Machine-learning estimates, not calculations

## film of hexagonal tantalum diboride (10-11) on monoclinic Ga4GeO8(001)
ML-predicted r2SCAN+rVV10 results
remark: this method failed a lab check: work of separation
work of separation: 1.64 J/m²

## film of CsCl-type HoHg(100) on scheelite-type SrZnF4(001)
ML-predicted r2SCAN+rVV10 results
remark: this method failed a lab check: work of separation
work of separation: 2.4 J/m²

## R-3m PdCoO2(0001) on Cmcm ScGe(001)
ML-predicted r2SCAN+rVV10 results
work of separation: 4.23 J/m²

## Cmcm YGe(010) on P-3m1 ZrSe2(0001)
ML-predicted r2SCAN+rVV10 results
remark: this method failed a lab check: work of separation
work of separation: 1.46 J/m²

## film of α-Pt2Si(100) on cubic magnesium aluminate (100)
ML-predicted r2SCAN+rVV10 results
remark: this method failed a lab check: work of separation
work of separation: 1.5 J/m²

## film of ferroelectric orthorhombic zirconia(100) on post-perovskite CaPtO3(110)
ML-predicted r2SCAN+rVV10 results
work of separation: 2.2 J/m²

## film of C49 zirconium disilicide (010) on spinel magnesium scandium sulfide (110)
ML-predicted r2SCAN+rVV10 results
remark: this method failed a lab check: work of separation
work of separation: 1.6 J/m²

## P63/mmc TaS2(0001) on P-31c Ti6O(0001)
ML-predicted r2SCAN+rVV10 results
work of separation: 3.36 J/m²

## film of hexagonal magnesium(10-11) on monoclinic bismuth scandate (010)
ML-predicted r2SCAN+rVV10 results
remark: this method failed a lab check: work of separation
work of separation: 2.22 J/m²

## film of orthorhombic thorium disulfide (100) on cubic germanium(110)
ML-predicted r2SCAN+rVV10 results
work of separation: 1.01 J/m²

## P6/mmm LaCu2(10-11) on Pm-3m LaMg(100)
ML-predicted r2SCAN+rVV10 results
work of separation: 1.83 J/m²

## film of tetragonal SrNb4O6(001) on rhombohedral Zr3O(0001)
ML-predicted r2SCAN+rVV10 results
work of separation: 2.41 J/m²

## film of bcc tantalum(100) on cubic cesium chloride (110)
ML-predicted r2SCAN+rVV10 results
remark: this method failed a lab check: work of separation
work of separation: 0.54 J/m²

## film of monoclinic scandium tantalate (110) on orthorhombic antiperovskite Sr3SiO(100)
ML-predicted r2SCAN+rVV10 results
work of separation: 1.31 J/m²

## film of tetragonal Nb5Se4(110) on hexagonal Zr3Al3C5(0001)
ML-predicted r2SCAN+rVV10 results
work of separation: 1.45 J/m²

## film of orthorhombic nickel monosilicide (111) on hexagonal titanium diboride (10-11)
ML-predicted r2SCAN+rVV10 results
work of separation: 3.75 J/m²